Estimates for ideal, clean interfaces

Formula	Theory	Remark	Result
RuAl(110) on V2O5(001) (shcherbinaite structure)	estimated r2SCAN+rVV10	this method failed a lab check: a work of adhesion's change between two substrates	interfacial cleavage energy 1.37 J/m^2
Pm-3m AuZn(100) on P42/mmc PtS(110)	estimated r2SCAN+rVV10	this method failed a lab check: work of separation	work of separation (WoS) 2.33 J/m^2
Pd(001)/MgB-terminated MgB2(10−14) (aluminium diboride structure)	estimated r2SCAN+rVV10	this method has passed no lab check, and failed one on pairs that react	interfacial cleavage energy 3.75 J/m^2
P31c Si3N4(10-10) on Pnma CaSnO3(100)	estimated r2SCAN+rVV10	-	work of separation (WoS) 4.09 J/m^2